A fitted model's guesses for real and hypothetical materials

Mg4In5Ga (space group P-1), (001) surface by ML-r2SCAN+rVV10 → work function 4.0 eV
RhSi/GaAs (110) contact by ML-r2SCAN → interfacial energy 1.3 J/m2
KYO2 (space group Cm) by ML-r2SCAN+rVV10 → bulk modulus B0 90 GPa
Tl3BSe3 (space group P21/m) by ML-r2SCAN → clamped-ion permittivity ε∞ computed with the r2SCAN functional 9
YSnTe3 (space group C2/m) by ML-r2SCAN+rVV10 → plasma frequency ωp 0.9 eV
RaYKSe3 (space group Cmcm), neutral selenium vacancy defect, at the Se-rich extreme by ML-r2SCAN+rVV10 → energy of formation 4.8 eV
Sn0.0625Ge0.9375/AlSb heterostructure on GaAs(001) by ML-HSE06 with spin–orbit coupling (remark: this method failed a lab check) → valence band lineup (first layer measured from the second layer) 0.1 eV
Hf3Mg21Mn3Bi4O36 (space group Pm) by ML-r2SCAN+U → modulus of rigidity 66 GPa
Al0.625Ga0.375As0.25P0.75/GaP0.625As0.375 heterostructure on GaAs(001) by ML-HSE06 with spin–orbit coupling (remark: this method failed a lab check) → valence band lineup (first layer measured from the second layer) -0.4 eV
Sc2Pd7Si4 (space group Pmn21) by ML-r2SCAN → formation enthalpy -0.9 eV per atom
film of W (110) on Sn-terminated orthorhombic perovskite-structured SrSnO3 (010) by ML-r2SCAN+rVV10 with HSE06 band edges → n-type SBH 0.3 eV
amorphous Si40Se30Te30 by an ML model of a learned potential → specific mass 3.6 g/cc
4H-SiC channel with an a-Ta0.7Lu0.3O2.2 dielectric by ML-r2SCAN with hybrid band edges (remark: a learned potential made the glass; this method failed a lab check) → conduction band lineup (insulator measured from the semiconductor) 0.4 eV
non-crystalline Se33Si29Te38 by ML-r2SCAN+rVV10 (remark: a learned potential made the glass) → energy of formation from the elements -0.2 eV per atom
MgIn2Cd (space group Fm-3m), (111) surface by ML-r2SCAN → E_surf 0.4 J/m2
α-SrBr2 (110)/orthorhombic CaBr2 (100) stack, lattice match 3 by ML-r2SCAN+rVV10 with HSE06 band edges → valence band lineup (film measured from the substrate) 0.1 eV
Cu(111) on Ti-ended Ti2AlN(0001) (211 MAX structure) by ML-r2SCAN+rVV10 (remark: this method failed a lab check) → interfacial work of separation 4.4 J/m2
tetragonal TiAl (001) on trigonal CaMg2N2 (10-11) by ML-r2SCAN+rVV10 (remark: this method failed a lab check) → interfacial work of separation 1.7 J/m2
Zr2Pd/InGaP2 (001) contact by ML-r2SCAN with HSE06 band edges (remark: this method failed a lab check) → n-type SBH 0.7 eV
monolayer MoS2 on As(01-12) by ML-r2SCAN+rVV10 → ideal work of separation (unrelaxed) 0.4 J/m2
V4FeIr5 (space group P4/mmm) by ML-r2SCAN → bulk resistivity at room temperature 20 micro-ohm cm
TlCr(SeO4)2 (space group P-3), neutral thallium vacancy defect, at the Tl-rich extreme by ML-r2SCAN → energy of formation 2.9 eV
solid solution of beryllium in molybdenum at a temperature of 450 K by ML-r2SCAN → free energy of grain boundary segregation -1.4 eV
Co3ZrMn2O9 (space group Cm), manganese vacancy defect, defect formation energy minimized over growth conditions by ML-r2SCAN with HSE06 band edges (remark: further charges may be stable) → formation energy ΔEf with the Fermi level at the center of the bandgap 2.5 eV
LaY0.5Al0.5O3/CaSnO3 heterostructure on KTa0.75Nb0.25O3(001) by an ML model of a dielectric-dependent hybrid with spin–orbit coupling (remark: this method failed a lab check) → valence band lineup (first layer measured from the second layer) 0.8 eV
WIr/InAlAs2 (110) contact by ML-r2SCAN → interfacial energy 1.2 J/m2
calcium chloride (CaCl2) (space group I-4), temperature: 300 by ML-r2SCAN+rVV10 → Tr(κL)/3 of the isotopically pure material at 300 K (BTE, r2SCAN functional) 0.8 W/mK
Al7BN8(11-20) surface (space group P3m1) by ML-r2SCAN → E_vac − E_VBM 5.5 eV
BTe (space group P63/mmc), interstitial Cu by an ML model of the study of a defect (r2SCAN+rVV10, against HSE06's band edges) (remark: further charges may be stable) → formation energy of the defect with the Fermi level at mid-gap, under growth conditions that favour it 1.9 eV
Na3InAu2Se6 (space group C2/m), (001) surface, from the bulk band edges by ML-HSE06 → E_vac − E_VBM 4.0 eV
Co3H2 (space group Immm), (110) surface by ML-r2SCAN → E_surf 1.6 J/m2
SrGeSe2 (space group P21/c), germanium vacancy defect, defect formation energy minimized over growth conditions by ML-r2SCAN with HSE06 band edges (remark: further charges may be stable) → formation energy ΔEf with the Fermi level at the center of the bandgap 0.6 eV